Estimated by a model fitted to DFT

hexagonal Nb<sub>5</sub>N<sub>6</sub> (10-12) on top of rhombohedral nickel carbide (01-12) by estimated r²SCAN+rVV10 → W<sub>sep</sub> 2.95 J/m²
Fm-3m LaBi(100) on P4/mmm NbIr(101) by estimated r²SCAN+rVV10 → W<sub>sep</sub> 2.23 J/m²
tetragonal V<sub>3</sub>B<sub>2</sub> (100) on top of rhombohedral strontium cyanamide (01-12) by estimated r²SCAN+rVV10 (remark: this method failed a lab check: work of separation) → W<sub>sep</sub> 1.91 J/m²
tetragonal OsAl<sub>2</sub> (101) on top of orthorhombic rhodium(III) sulfide (010) by estimated r²SCAN+rVV10 → W<sub>sep</sub> 2.68 J/m²
Pmmn Cu3Sn(001) on P4/nmm SnO(001) by estimated r²SCAN+rVV10 (remark: this method failed a lab check: work of separation) → W<sub>sep</sub> 0.44 J/m²
cubic neodymium monoselenide (100) on top of hexagonal magnesium (10-11) by estimated r²SCAN+rVV10 → W<sub>sep</sub> 0.94 J/m²
hexagonal dihafnium sulfide (0001) on top of cubic HfIr<sub>3</sub> (100) by estimated r²SCAN+rVV10 → W<sub>sep</sub> 6.67 J/m²
TiAl(101) on YF3(111) (β-YF3 structure) by estimated r²SCAN+rVV10 (remark: this method failed a lab check: a work of adhesion's change between two substrates) → W<sub>sep</sub> 0.76 J/m²